Rough figures, taken from calculations and perturbed at random

α-SnO, Na_Sn-V_O pair | approximate HSE06 | energy gain upon Na_Sn(-1) + v_O(+2) → Na_Sn–v_O(+1): 0.13 eV
monoclinic HfO2, Ca occupying one Hf site in the first coordination shell of the Mg_Hf substitutional defect | approximate HSE06 (remark: the host may rearrange around Ca_Hf–Mg_Hf(-2)) | binding energy (attraction positive) for Ca_Hf(-2) + Mg_Hf(0) → Ca_Hf–Mg_Hf(-2): 1.51 eV
2H-WSe2 (space group P63/mmc), Cl at a Se site | approximate HSE06 (remark: at or just beyond a band edge in HSE06) | position of the 0/-1 level above the VBM: 2.09 eV
cubic Y2O3 (space group Ia-3), F on O's site next to a vacancy of Y | approximate HSE06 (remark: the host may rearrange around F_O–v_Y(+2); the host may rearrange around v_Y(+1)) | fixed-charge binding energy for F_O(+1) + v_Y(+1) → F_O–v_Y(+2): 0.78 eV
β-Ga2O3, In_Ga-V_Ga pair | approximate HSE06 (remark: In_Ga–v_Ga can rearrange into a lower defect; the host may rearrange around v_Ga(-2); v_Ga can rearrange into a lower defect) | binding energy (Fermi level at mid-gap): 0.02 eV
diamond, Be on C's site next to Mg on C's site | approximate HSE06 | reaction energy gain for Be_C(0) + Mg_C(+1) → Be_C–Mg_C(+1): 5.89 eV
α-quartz SiO2, first-neighbour pair formed by C at a site normally held by O and As substituting for Si | approximate HSE06 (remark: As_Si–C_O(+1) can rearrange into a lower defect; As_Si–C_O can rearrange into a lower defect; the host may rearrange around As_Si–C_O(+2)) | CBM-referenced depth of ε(+2/+1): 6.69 eV
alpha-Al2O3 (space group R-3c), Si_Al substitutional defect immediately neighbouring the C_Al substitutional defect | approximate HSE06 | energy lowering upon pairing, C_Al(+1) + Si_Al(+1) → C_Al–Si_Al(+2): 0.54 eV
SiC (space group F-43m), vacancy-mediated tellurium diffusion, 3C, on Si's site, paired with a vacancy of Si, charge +1, unpaired electrons: 1 | approximate HSE06 | activation energy for migration (in all three dimensions): 5.94 eV
rutile GeO2 (space group P42/mnm), As replacing a Ge atom beside an As_Ge substitution | approximate HSE06 | binding energy, neutral complex from neutral partners: 0.81 eV
YOF (space group R-3m), Cr_i with charge +3, rhombohedral, unpaired electrons: 3 | approximate HSE06 (remark: r2SCAN's barrier changed by +0.56 eV from the smaller supercell to the larger, so it may not be converged in the cell's size; In r2SCAN the search met a form with two or more host atoms on other elements' sites, 2.6 eV under the path's top) | migration barrier (within the (0 0 1) plane): 3.16 eV
rock-salt TiC, Si on the Ti site paired with a Ti vacancy | approximate r2SCAN (remark: The C atoms round a vacancy of Ti can bond to each other in many ways, of which a search meets only some) | rate-limiting migration barrier (in all three dimensions): 5.36 eV
CaF2 (space group Fm-3m), Cu migration by the interstitial mechanism, fluorite-type, charge +1 | approximate r2SCAN | activation energy for migration (in all three dimensions): 1.07 eV
zinc-blende GaAs, Ga on As's site next to N on As's site | approximate HSE06 | pair binding energy at total charge -2: -0.06 eV
hexagonal La2O3 (space group P-3m1), Ge on La's site next to Hf on La's site | approximate HSE06 | pair binding energy for a Fermi level at the host's own trapped hole's level: 0.12 eV
cubic BN, C substituting for B in the first coordination shell of the C-on-B substitution | approximate HSE06 | binding energy associated with C_B(-1) + C_B(+1) → C_B–C_B(0): 1.35 eV
wurtzite ZnO (space group P63mc), Li_Zn substitution next to magnesium on the zinc site | approximate HSE06 (remark: Li_Zn probably holds its hole too weakly here) | stabilization energy of the pair in Li_Zn(-1) + Mg_Zn(0) → Li_Zn–Mg_Zn(-1): -0.59 eV
bixbyite In2O3 (space group Ia-3), complex of substitutional N on the O site and substitutional Mo on the In site at nearest-neighbour separation | approximate HSE06 | pair binding energy for a Fermi level at the conduction band's bottom: 1.18 eV
wurtzite GaN, F_N-F_i pair | approximate HSE06 (remark: F_i can rearrange into a lower defect) | binding energy (positive if they attract) (F_N(+2) + F_i(-1) → F_N–F_i(+1)): 3.26 eV
ZnTe (space group F-43m), interstitial Al atoms with charge +3, zinc-blende | approximate r2SCAN (remark: In r2SCAN a form with the displaced host atom further from the guest, or the host further rearranged, lies up to 0.5 eV below the lowest compact form) | activation energy for migration (in all three dimensions): 1.18 eV
β-Si3N4 (space group P63/m), O on the N sublattice immediately neighbouring Mg at a site normally held by Si | approximate HSE06 | transition level above valence band (0/-1): 0.81 eV
WS2, interstitially diffusing K [+1], bulk 2H | approximate r2SCAN (remark: r2SCAN's barrier changed by -0.36 eV from the smaller supercell to the larger, so it may not be converged in the cell's size) | diffusion barrier (within the (0 0 1) plane): 1.66 eV
Pt (space group Fm-3m), vacancy-mediated Al_Pt (V_Pt partner), fcc | approximate r2SCAN | migration energy (in all three dimensions): 0.95 eV
wurtzite AlN, Ge replacing an Al atom paired with Li substituting for Al | approximate HSE06 | association energy for Ge_Al(+1) + Li_Al(-1) → Ge_Al–Li_Al(0): 0.75 eV
GaSb (space group F-43m), Si hopping via vacancies, zinc-blende, on Ga's site, paired with a vacancy of Ga, charge -2 | approximate r2SCAN | hopping barrier for long-range diffusion (in all three dimensions): 2.05 eV
rock-salt MgO, N_O-N_O complex | approximate HSE06 | E(+3/+2) − E_VBM: 1.37 eV
LiTaO3 (space group R3c), beryllium migration by the interstitial mechanism, rhombohedral, charge +2 | approximate r2SCAN | kinetic barrier to long-range diffusion (within the (0 0 1) plane): 0.29 eV
silicon, In substituting for Si adjacent to a single C interstitial | approximate HSE06 | binding energy (positive if they attract) (In_Si(-1) + C_i(+1) → In_Si–C_i(0)): 1.35 eV
Y3Al5O12 (space group Ia-3d), vacancy-mediated N diffusion, garnet, on O's site, paired with a vacancy of O, charge +1 | approximate r2SCAN | kinetic barrier to long-range diffusion (in all three dimensions): 1.42 eV
Hf0.5Zr0.5O2 in hafnia's polar orthorhombic form, with Hf and Zr in alternate (001) planes, Al on Zr's site next to interstitial H | approximate HSE06 | transition level for +1/0 relative to the VBM: 0.49 eV
hafnon, HfSiO4, +4 state of C on interstitial sites | approximate r2SCAN | migration energy (along [0 0 1]): 1.99 eV
crystalline InGaZnO4, with Ga and Zn ordered in rows, interstitial Ag atom with charge +1 | approximate HSE06 | migration barrier (along [0 1 0]): 0.49 eV